Neural-network predictions (not first-principles results).

Calculations on amorphous Si0.9Nb0.1O2.05 on monolayer MoSe2 with ML-r2SCAN with hybrid band edges (remark: a learned potential made the glass; this method failed a lab check) yield a conduction band offset (Si<sub>0.9</sub>Nb<sub>0.1</sub>O<sub>2.05</sub> minus MoSe<sub>2</sub>) of 1.75 eV.
Calculations on the amorphous Sr<sub>0.6</sub>Ta<sub>0.4</sub>O<sub>1.6</sub>/single-layer WSe<sub>2</sub> heterojunction with ML-r2SCAN with hybrid band edges (remark: a learned potential made the glass; this method failed a lab check) yield a conduction band offset (Sr<sub>0.6</sub>Ta<sub>0.4</sub>O<sub>1.6</sub> minus WSe<sub>2</sub>) of 2.71 eV.
With ML-r2SCAN with hybrid band edges, we obtain for the amorphous Zn<sub>0.9</sub>Hf<sub>0.1</sub>O<sub>1.1</sub>/InAs heterojunction (remark: a learned potential made the glass; this method failed a lab check) a conduction band offset (Zn<sub>0.9</sub>Hf<sub>0.1</sub>O<sub>1.1</sub> minus InAs) of 1.16 eV.
With ML-r2SCAN with hybrid band edges, we obtain for the amorphous Nd<sub>0.8</sub>Ti<sub>0.2</sub>O<sub>1.6</sub>/GaN heterojunction (remark: a learned potential made the glass; this method failed a lab check; 4f levels left out) a conduction band offset (Nd<sub>0.8</sub>Ti<sub>0.2</sub>O<sub>1.6</sub> minus GaN) of 1.57 eV.
Calculations on the amorphous Si<sub>2</sub>Nb<sub>2</sub>O<sub>9</sub>/SiGe<sub>3</sub> heterojunction with ML-r2SCAN with hybrid band edges (remark: a learned potential made the glass; this method failed a lab check) yield a conduction band offset (Si<sub>2</sub>Nb<sub>2</sub>O<sub>9</sub> minus SiGe<sub>3</sub>) of 1.18 eV.
With ML-r2SCAN with hybrid band edges, we obtain for the amorphous Al<sub>0.7</sub>Pr<sub>0.3</sub>O<sub>1.65</sub>/GaN heterojunction (remark: a learned potential made the glass; this method failed a lab check; 4f levels left out) a conduction band offset (Al<sub>0.7</sub>Pr<sub>0.3</sub>O<sub>1.65</sub> minus GaN) of 2.25 eV.
With ML-r2SCAN with hybrid band edges, we obtain for amorphous Sr0.6Si0.4O1.02As0.25 on GaN (remark: a learned potential made the glass; this method failed a lab check) a conduction band offset (Sr<sub>0.6</sub>Si<sub>0.4</sub>O<sub>1.02</sub>As<sub>0.25</sub> minus GaN) of 1.74 eV.
With ML-r2SCAN with hybrid band edges, we obtain for the amorphous Al<sub>0.7</sub>Zr<sub>0.3</sub>ON<sub>0.43</sub>/InAs heterojunction (remark: a learned potential made the glass; this method failed a lab check) a conduction band offset (Al<sub>0.7</sub>Zr<sub>0.3</sub>O<sub>1</sub>N<sub>0.43</sub> minus InAs) of 2.85 eV.
Calculations on the amorphous La<sub>0.9</sub>Tm<sub>0.1</sub>O<sub>1.09</sub>N<sub>0.27</sub>/GaN heterojunction with ML-r2SCAN with hybrid band edges (remark: a learned potential made the glass; this method failed a lab check; 4f levels left out) yield a conduction band offset (La<sub>0.9</sub>Tm<sub>0.1</sub>O<sub>1.09</sub>N<sub>0.27</sub> minus GaN) of 0.84 eV.
Calculations on amorphous GeS2 on InGaAs2 with ML-r2SCAN with hybrid band edges (remark: a learned potential made the glass; this method failed a lab check) yield a conduction band offset (GeS<sub>2</sub> minus InGaAs<sub>2</sub>) of 2.06 eV.
With ML-r2SCAN with hybrid band edges, we obtain for the amorphous Be<sub>0.8</sub>Si<sub>0.2</sub>O<sub>1.2</sub>/4H-SiC heterojunction (remark: a learned potential made the glass; this method failed a lab check) a conduction band offset (Be<sub>0.8</sub>Si<sub>0.2</sub>O<sub>1.2</sub> minus 4H-SiC) of 2.21 eV.
Calculations on the amorphous Hf<sub>0.3</sub>Si<sub>0.7</sub>O<sub>2</sub>/InGaAs<sub>2</sub> heterojunction with ML-r2SCAN with hybrid band edges (remark: a learned potential made the glass; this method failed a lab check) yield a conduction band offset (Si<sub>0.7</sub>Hf<sub>0.3</sub>O<sub>2</sub> minus InGaAs<sub>2</sub>) of 4.18 eV.